Surrogate-model predictions

ML-estimated r²SCAN+rVV10 run on film of PdTe(0001) [P63/mmc] on Pr2O2S(0001) [P-3m1] (remark: this method failed a lab check: work of separation) finished: work of separation = 0.98 J/m²
ML-estimated r²SCAN+rVV10 run on film of Ru(0001) [P63/mmc] on HoMg(110) [Pm-3m] finished: work of separation = 3.63 J/m²
ML-estimated r²SCAN+rVV10 run on Pnma Ca2Si(011) on Fd-3m Ca2Nb2O7(110) finished: work of separation = 1.24 J/m²
ML-estimated r²SCAN+rVV10 run on film of Co2MnAl(100) [Fm-3m] on Si(100) [Fd-3m] (remark: this method failed a lab check: work of separation) finished: work of separation = 4.34 J/m²
ML-estimated r²SCAN+rVV10 run on film of FeSi(110) [P213] on HfO2(100) [P42/nmc] finished: work of separation = 1.57 J/m²
ML-estimated r²SCAN+rVV10 run on film of Nb5Ge3(211) [I4/mcm] on Sr(0001) [P63/mmc] finished: work of separation = 1.78 J/m²
ML-estimated r²SCAN+rVV10 run on film of Sc2O2S(0001) [P63/mmc] on Mg3NF3(100) [Pm-3m] finished: work of separation = 0.91 J/m²
ML-estimated r²SCAN+rVV10 run on film of Ir4Si5(001) [P21/m] on InSe(0001) [P-6m2] (remark: this method failed a lab check: work of separation) finished: work of separation = 0.71 J/m²